Machine-learning estimates, not calculations

I4/m Ta4N5(100) on P42/nmc Nb4O5(101) by ML-predicted r²SCAN+rVV10 → work of separation W_sep 2.97 J/m^2
rhombohedral Bi2Se3(0001) covered by orthorhombic YGe3(021) by ML-predicted r²SCAN+rVV10 (remark: this method failed a lab check: work of separation) → work of separation W_sep 0.51 J/m^2